amorphous Hf70Ca30 oxynitride with 14% N by ML-r2SCAN+rVV10 (remark: a learned potential made the glass) -> elastic modulus (E) 122 GPa